ML estimates:

ML-r2SCAN meta-GGA predicts that Ni₄ZrRu (P4/mmm, tetragonal) has an ω_p of 4.0 eV.
ML-r2SCAN+rVV10 predicts that amorphous Hf66W28Ge6 oxide (remark: a learned potential made the glass) has a Young modulus of 90 GPa.